# Predictions of a model fitted to DFT for real and hypothetical materials

* amorphous La52Hf41Si7 oxide: ML-r2SCAN meta-GGA (remark: a learned potential made the glass) static dielectric constant 21
* Si₀.₉₁Al₀.₀₉O₁.₉₅₅ glass: ML-r2SCAN meta-GGA (remark: a learned potential made the glass) static dielectric constant 4.0
* SnO₂-TiO₂-Ga₂O₃ glass (35.5 mol% TiO₂ and 18.3 mol% Ga₂O₃, balance SnO₂): ML-r2SCAN meta-GGA (remark: a learned potential made the glass) static dielectric constant 16
* amorphous Hf58Ti27Y15 oxide: ML-r2SCAN meta-GGA (remark: a learned potential made the glass) static dielectric constant 21
* amorphous Si69W31 oxide: ML-r2SCAN meta-GGA (remark: a learned potential made the glass) static dielectric constant 5.4
* HfO₂-SrO-Y₂O₃ glass (19.5 mol% SrO and 8.1 mol% Y₂O₃, balance HfO₂): ML-r2SCAN meta-GGA (remark: a learned potential made the glass) static dielectric constant 17
* SiO₂-PbO-Y₂O₃ glass (33.3 mol% PbO and 7.5 mol% Y₂O₃, balance SiO₂): ML-r2SCAN meta-GGA (remark: a learned potential made the glass) static dielectric constant 11
* Lu₂O₃-GeO₂-ZrO₂ glass (37.1 mol% GeO₂ and 20 mol% ZrO₂, balance Lu₂O₃): ML-r2SCAN meta-GGA (remark: a learned potential made the glass) static dielectric constant 15
* amorphous Ta60Nb21Si19 oxide: ML-r2SCAN meta-GGA (remark: a learned potential made the glass) static dielectric constant 15
* HfO₂-La₂O₃-SrO glass (21.5 mol% SrO and 13 mol% La₂O₃, balance HfO₂): ML-r2SCAN meta-GGA (remark: a learned potential made the glass) static dielectric constant 19
* W₀.₇₂Hf₀.₂₈OxNy glass (N/(N+O) = 0.46): ML-r2SCAN meta-GGA (remark: a learned potential made the glass) static dielectric constant 19
* Ga₂O₃-ZnO-SnO₂ glass (32.5 mol% Ga₂O₃ and 30.5 mol% SnO₂, balance ZnO): ML-r2SCAN meta-GGA (remark: a learned potential made the glass) static dielectric constant 13
* CaO-SiO₂-B₂O₃-P₂O₅ glass (33.9 mol% SiO₂, 7.3 mol% B₂O₃ and 5.6 mol% P₂O₅, balance CaO): ML-r2SCAN meta-GGA (remark: a learned potential made the glass) static dielectric constant 8
* Zn₀.₈₈Sn₀.₁₂O₁.₁₂ glass: ML-r2SCAN meta-GGA (remark: a learned potential made the glass) static dielectric constant 13
* amorphous Hf77Cu23 oxide: ML-r2SCAN meta-GGA (remark: a learned potential made the glass) static dielectric constant 19
* amorphous Sb38Ge33Te29: ML-r2SCAN meta-GGA (remark: a learned potential made the glass) static dielectric constant 38
* amorphous Ge26As45Se26Te3: ML-r2SCAN meta-GGA (remark: a learned potential made the glass) static dielectric constant 15
* amorphous Zr39In16S24Te21: ML-r2SCAN meta-GGA (remark: a learned potential made the glass) static dielectric constant 24
* Sc₂O₃/ZrO₂-doped TiO₂ glass (14.9 mol% Sc₂O₃ and 9.2 mol% ZrO₂): ML-r2SCAN meta-GGA (remark: a learned potential made the glass) static dielectric constant 28
* Y₂O₃-SiO₂ glass (36.1 mol% Y₂O₃, balance SiO₂): ML-r2SCAN meta-GGA (remark: a learned potential made the glass) static dielectric constant 11
* Si₀.₆₃Y₀.₃₇OxNy glass (N/(N+O) = 0.33): ML-r2SCAN meta-GGA (remark: a learned potential made the glass) static dielectric constant 11
* Ga₂O₃/SnO₂-doped ZnO glass (13 mol% Ga₂O₃ and 11.3 mol% SnO₂): ML-r2SCAN meta-GGA (remark: a learned potential made the glass) static dielectric constant 13
* P₂O₅-SiO₂-ZrO₂ glass (32.9 mol% SiO₂ and 30.1 mol% ZrO₂, balance P₂O₅): ML-r2SCAN meta-GGA (remark: a learned potential made the glass) static dielectric constant 6.5
* Zr₀.₅₄Si₀.₃₁Ta₀.₁₅OxNy glass (N/(N+O) = 0.28): ML-r2SCAN meta-GGA (remark: a learned potential made the glass) static dielectric constant 18
* Si₀.₅₉Sr₀.₃₄B₀.₀₇OxNy glass (N/(N+O) = 0.5): ML-r2SCAN meta-GGA (remark: a learned potential made the glass) static dielectric constant 10
* Ge₇Sb₇Se₈₆ glass: ML-r2SCAN meta-GGA (remark: a learned potential made the glass) static dielectric constant 10
* B₀.₉₂Zr₀.₀₈OxNy glass (N/(N+O) = 0.27): ML-r2SCAN meta-GGA (remark: a learned potential made the glass) static dielectric constant 5.1
* ZrO₂-SiO₂-HfO₂-Y₂O₃ glass (24 mol% SiO₂, 19.8 mol% HfO₂ and 4.2 mol% Y₂O₃, balance ZrO₂): ML-r2SCAN meta-GGA (remark: a learned potential made the glass) static dielectric constant 17
* amorphous Mo74B23Ca3 oxide: ML-r2SCAN meta-GGA (remark: a learned potential made the glass) static dielectric constant 11
* amorphous Nb55Al45 oxide: ML-r2SCAN meta-GGA (remark: a learned potential made the glass) static dielectric constant 15
* Si₀.₇₆Ca₀.₁₅Al₀.₀₅B₀.₀₄OxNy glass (N/(N+O) = 0.34): ML-r2SCAN meta-GGA (remark: a learned potential made the glass) static dielectric constant 7.0
* Ge₂₅P₇S₅₂Te₁₆ glass: ML-r2SCAN meta-GGA (remark: a learned potential made the glass) static dielectric constant 9